Approximate values from a learned model for possibly hypothetical materials:

[ML-r²SCAN+rVV10] TlScGeCl₆ in P312, #149: ΔEf = -1.68 eV/atom
[ML-r²SCANh] Fe₆Br₁₃F in Aea2, #41: ΔEf = -0.86 eV/atom
[ML-r2SCAN meta-GGA] Fr2KPaF8 in I-4m2: ΔEf = -3.63 eV/atom
[ML-r²SCAN+rVV10] La15Ge3Te9AsS2 in Pm: ΔEf = -1.78 eV/atom
[ML-r2SCAN meta-GGA] Rb₄Sc₃O₆ in P3̄1m, #162: ΔEf = -2.66 eV/atom
[ML-r2SCAN meta-GGA] NaLu₄Ge₄ in P6̄2m, #189: ΔEf = -0.73 eV/atom
[ML-r2SCAN meta-GGA] Ag₇BeGa₇MoTe₄S₁₂ in P1, #1: ΔEf = -0.49 eV/atom
[ML-r²SCAN+U] Fr₉Na₃Al₄Ni₈O₂₄ in P1, #1: ΔEf = -1.71 eV/atom
[ML-r2SCAN meta-GGA] AuTaS₃ in Pnma, #62: ΔEf = -0.74 eV/atom
[ML-GGA-PBEsol] Ba₉Ca₃Tl₄N₃O in Cm, #8: ΔEf = -0.73 eV/atom
[ML-r²SCAN+rVV10] Si8H16BrCuN4O5 in P21/m: ΔEf = -0.92 eV/atom
[ML-r2SCAN meta-GGA] Sr3ZnIn2 in P4/mmm: ΔEf = -0.40 eV/atom
[ML-r2SCAN meta-GGA] CoFe3S4 in I-42m: ΔEf = -0.55 eV/atom
[ML-r²SCAN+rVV10] Ag₂NiPt₂Se₄ in Fmmm, #69: ΔEf = -0.22 eV/atom
[ML-r²SCAN+rVV10] C₁₆H₁₉YSe₂ in P1̄, #2: ΔEf = -0.14 eV/atom
[ML-r2SCAN meta-GGA] Sn₅Co in Cmmm, #65: ΔEf = 0.18 eV/atom